These notes report only estimates from a machine-learned model of what the named methods would give, not calculations or measurements. Some random noise has been added.

In this work, the binding energy (energy released when two neutral defects form a neutral pair) for an interstitial Ru atom in the first coordination shell of Y occupying one Ge site in germanium at the ML-estimated HSE06 level is 2.16 eV.
The ML-estimated r2SCAN number for the relaxed separation work of Cd(0001) on Al-ended 211 MAX-type Ti2AlN(0001) with B at a coverage of 0.86 ML where the two meet (remark: not checked against measurements) is about 0.61 J/m².
Within the ML-estimated HSE06 approximation, the pair binding energy for the 1NN complex of the Sc-on-B substitution with a single Cl interstitial in cubic BN (remark: all defects neutral) takes the value 1.5 eV.
The complex binding energy (sum of the two neutral formation energies minus that of the neutral pair) obtained with ML-estimated HSE06 for the nearest-neighbour pair of the Al_i defect and P at a site normally held by O in InGaZnO4 (P2/m) is 1.9 eV.
If ML-estimated HSE06 is used for the P-on-Te substitution as a nearest neighbour of a single Li atom replacing Te in monolayer MoTe2 (remark: all defects neutral), the resulting binding energy is 1.3 eV.
Checked the ML-estimated HSE06 pair binding strength (energy by which the neutral pair lies below its separate neutral constituents) for the Hf interstitial paired with Pd on the Si sublattice at nearest-neighbour distance in Si (Fd-3m) and got about 2.37 eV.
The entry for Mg on the Si sublattice at the boundary between SiGe(110) and a film of La (remark: an idealized interface) records the ML-estimated r2SCAN segregation energy as -1.3 eV.
For reference, the ML-estimated r2SCAN+rVV10 relaxed separation energy per unit area for Ru(0001) deposited over 4.2 Ti atoms per square nanometre on PbO(001) (litharge structure) (remark: this method failed a lab check: a work of adhesion's change between two substrates) is 1.73 J/m².
With the ML-estimated r2SCAN functional, the film-substrate work of separation (including relaxation, with the impurity remaining on the surface where it is more stable) for Cu(001) on Al2O3(11-20) (corundum structure) with H at a coverage of 0.36 ML between them (remark: not checked against measurements) works out to 0.8 J/m2.
If you need the neutral-state binding energy for the nearest-neighbour pair of Br substituting for Si and substitutional Be on the Ge site in SiGe, ordered as zinc blende (the real alloy is random), ML-estimated HSE06 gives 2.7 eV.
If you need the interfacial segregation energy for the B_i defect at the boundary between Si(110) and a film of Os (remark: an idealized interface), ML-estimated r2SCAN gives -3.84 eV.
The ML-estimated r2SCAN prediction for the segregation energy per dopant atom of N at an interstitial site at the interface of Si3Ge(001) with an overlayer of amorphous Y2Zr2O7 (remark: an idealized interface; a learned potential made the glass) is about -1.2 eV.
For the best-site segregation energy of a single Mg atom replacing Si at the plane of contact between PdSn3 and Si(110) (remark: an idealized interface), ML-estimated r2SCAN yields -3.01 eV.
We consider B on the W sublattice immediately neighbouring a single Pd interstitial in bulk 2H-WS2, for which the ML-estimated HSE06 binding energy (drop in energy from two distant neutral defects to one neutral pair) is about 2.0 eV.
Q: What is the ML-estimated r2SCAN best-site segregation energy (interface minus semiconductor interior) for the W_i defect at the interface that Si(001) forms with Rh (remark: an idealized interface)? A: -2.2 eV.
Using ML-estimated r2SCAN+rVV10, we find that the relaxed interfacial work of separation for Be(0001) on B-ended aluminium diboride-type NbB2(0001) with B at an areal density of 5.2 nm^-2 trapped beneath the film (remark: this method has passed no lab check, and failed one on pairs that react) is about 2.23 J/m².
The ML-estimated HSE06 number for the neutral-state binding energy of interstitial vanadium next to an extra Nb atom between lattice sites in Si (Fd-3m) is 1.0 eV.
In the ML-estimated r2SCAN description of interstitial O at an interface site in the NiSi/SiGe(001) stack (remark: an idealized interface), the bulk-to-interface segregation energy is -2.3 eV.
